Estimated by a model fitted to DFT

| Compound | Functional | Remark | Work of separation [J/m2] |
|---|---|---|---|
| Fm-3m ScS(100)/Cmcm ZrSi2(001) interface | surrogate r2SCAN+rVV10 | - | 1.7 |
| R-3m Ba3As2O8(0001) on P42/mnm SnO2(101) | surrogate r2SCAN+rVV10 | - | 0.6 |
| I4/mcm Zr2Si(101)/P-3m1 SiTe2(0001) interface | surrogate r2SCAN+rVV10 | - | 2.5 |
| P6/mmm LaCu2(10-10)/R-3m SrUO4(01-12) interface | surrogate r2SCAN+rVV10 | this method failed a lab check: work of separation | 2.1 |
| Ibam SiSe2(100)/P42/mnm MgF2(100) interface | surrogate r2SCAN+rVV10 | - | 0.2 |
| Fm-3m HoAs(100) on Fm-3m Pt(111) | surrogate r2SCAN+rVV10 | - | 2.9 |
| Pnnm CuSe2(101) on Pm-3m Ti3InN(110) | surrogate r2SCAN+rVV10 | - | 4.2 |
| P-6m2 ZrTe(10-10)/Cmme Pb2OClF(111) interface | surrogate r2SCAN+rVV10 | this method failed a lab check: work of separation | 0.3 |